Crystal  Symmetry  Method  Modulus of rigidity (G) [GPa]
orthorhombic CdAuS2  No. 65  ML-r2SCAN  16.5
triclinic Sm3Lu4GaH8O8  No. 1  ML-r2SCAN  73
rhombohedral YCu11SiS9  No. 160  ML-r2SCAN  27.8
orthorhombic K3AgCu4O8  No. 25  ML-r2SCAN+U  17.9
trigonal Ti5Rh6In  No. 147  ML-r2SCAN  50
SrLuGaSiO6  P21/c  ML-r2SCAN+rVV10  60
orthorhombic InZrGeAs  No. 31  ML-r2SCAN+rVV10  49
CuGa3As2Te2  P-4m2  ML-r2SCAN  35.4
tetragonal Sc9Sb5O5  No. 85  ML-r2SCAN+rVV10  45.6
TlAlSiO4  P21/c  ML-r2SCAN  24.7
monoclinic Mg6ScGa7S18  No. 14  ML-r2SCAN+rVV10  24.7
Cs4CoAg7Pt3  Immm  ML-r2SCAN  13.8